Machine-learning estimates, not calculations

| formula | functional | remark | interface separation energy [J/m²] |
|---|---|---|---|
| LaCu2(0001)/Au2O3(110) interface | ML-predicted r2SCAN+rVV10 | this method failed a lab check: work of separation | 6.5 |